Surrogate-model predictions:

At the ML-r²SCAN level, V2Cr4Ge3C3 in C2/c shows a transverse contraction ratio of 0.230.